According to ML-r2SCAN with HSE06 band edges, RuGa/Si (100) (remark: this method failed a lab check) has a ΦBn of 0.63 eV.
At the ML-r2SCAN with HSE06 band edges level, Mo2B/ZnO (10-10) (remark: this method failed a lab check) shows a ΦBn of -0.04 eV.